Calculated results with some random noise added

{"formula": "baddeleyite-type HfO2", "case": "In-on-Hf substitution paired with substitutional F on the O site at nearest-neighbour distance", "xc": "approximate HSE06", "binding energy of the complex formed via F_O(+1) + In_Hf(-1) → F_O–In_Hf(0) [eV]": 0.69}